Estimated by a model fitted to DFT

crystal  functional  interface separation energy [J/m2]
Fm-3m Co(110) on Cmcm HfSi2(001)  ML-estimated r2SCAN+rVV10  4.33
MnPt (101)/Cu$_{2}$SnTe$_{3}$ (121) junction  ML-estimated r2SCAN+rVV10  1.66